The numbers that follow are not calculations or measurements: all are machine-learned estimates of what the specified method would give. Some random noise has been added.

Applied to the Ag(111)/Mo-ended A15-type Mo3Si(001) stack with 13.3 atoms of O per square nanometre between the layers (remark: not checked against measurements), ML-predicted r2SCAN gives the relaxed separation work as 0.4 J/m2.
ML-predicted r2SCAN predicts the interfacial work of separation (both surfaces relaxed, impurity retained by the one that binds it more strongly) for the Cu(001)/HfSiO4(101) (zircon structure) boundary decorated with Cr at 0.44 monolayer coverage (remark: not checked against measurements) to be 1.9 J/m².
Turning to the Ag(001)-on-Fe2P-type Pd2Si(11-21) interface carrying Ti at 0.40 monolayer coverage (remark: not checked against measurements), the ML-predicted r2SCAN work of separation (relaxed separated slabs minus the joined interface, per unit area, with the impurity on its preferred side) amounts to 2.36 J/m².
We report the ML-predicted r2SCAN work of separation after relaxation for an overlayer of Mo(110) on B-ended aluminium diboride-type TiB2(0001) with H at an areal density of 5.5 nm^-2 at the buried interface (remark: not checked against measurements) as 4.4 J/m².
Note on TiN(001) in contact with MnP-type PtSi(011) across an interface containing 1/4 ML of H (remark: not checked against measurements): relaxed work of separation (impurity left on the energetically preferred surface) with ML-predicted r2SCAN is 0.44 J/m².
Result for LaAlO3(11-20) (rhombohedral perovskite structure) covered first with B at 6.2 atoms per nm² and then with TiN(001) (remark: this method failed a lab check: a work of adhesion's change between two substrates), ML-predicted r2SCAN+rVV10 level, work of separation: 1.37 J/m².
Using ML-predicted r2SCAN+rVV10, we find that the work of adhesion (energy per area to part the interface into relaxed surfaces, leaving the impurity where the energy is lower) for andalusite-type Al2SiO5(101) covered first with F at 5.3 atoms per nm² and then with Pt(111) (remark: this method failed a lab check: a work of adhesion's change between two substrates) is about 2.0 J/m2.
Note that the ML-predicted r2SCAN+rVV10 work of separation for CaF2(111) (fluorite structure) covered first with Si at a coverage of 0.69 ML and then with Os(0001) (remark: this method failed a lab check: a work of adhesion's change between two substrates) is 0.54 J/m².
At the ML-predicted r2SCAN level, the relaxed separation energy per unit area for the Cu3Au(111)/IrO2(110) (rutile structure) interface after the addition of 4.2 atoms of S per square nanometre (remark: not checked against measurements) is 1.2 J/m².
Entry for the NiAl(110)/VB(101) (CrB structure) interface with S impurities at 1.3e15 cm⁻² (remark: this method has passed no lab check, and failed one on pairs that react): ML-predicted r2SCAN+rVV10 relaxed work of adhesion = 2.0 J/m².
The ML-predicted r2SCAN value of the relaxed adhesion energy (work per area to split the interface, minimized over which surface keeps the impurity) for the Cu(111)/zircon-type HfSiO4(101) junction incorporating S at a coverage of 0.44 ML (remark: not checked against measurements) is 0.2 J/m².
What does ML-predicted r2SCAN+rVV10 give for the work of separation (relaxed, with the impurity staying on whichever surface gives the lower energy) of orthorhombic perovskite-type YAlO3(100) coated with RuAl(110), with 9.2 atoms/nm² of F at the boundary (remark: this method failed a lab check: a work of adhesion's change between two substrates)? 1.6 J/m².
Within ML-predicted r2SCAN, the interfacial work of separation for Pd(001) on MoC(10-10) (tungsten carbide structure) with Cl at a dose of 2.7e14 cm^-2 where the two meet (remark: not checked against measurements) comes to about 1.6 J/m².
Entry for Sb(0001) bonded to CoSi2(110) (fluorite structure) with 2.5 atoms/nm² of F in between (remark: not checked against measurements): ML-predicted r2SCAN relaxed adhesion energy (work per area to split the interface, minimized over which surface keeps the impurity) = about 0.7 J/m².
[ML-predicted r2SCAN+rVV10] The interfacial work of separation (both surfaces relaxed, impurity retained by the one that binds it more strongly) for TiN(001)/rutile-type TiO2(100) with a sheet density of 1.4e15 H atoms per cm² between film and substrate (remark: this method failed a lab check: a work of adhesion's change between two substrates) is 0.5 J/m2.
The table lists the ML-predicted r2SCAN relaxed work of separation (cost per unit area of detaching the film, with the impurity on the more favourable face) for Cu(111) deposited over 5.7e14 S atoms per square centimetre on BaO-ended BaZrO3(001) (cubic perovskite structure) (remark: not checked against measurements) as 0.4 J/m².
